Machine-learning estimates, not calculations

With ML-estimated r2SCAN+rVV10, we obtain for the ilmenite-type CaSnO3(01-12)/K3Bi(10-10) interface an interfacial work of separation of 0.6 J/m².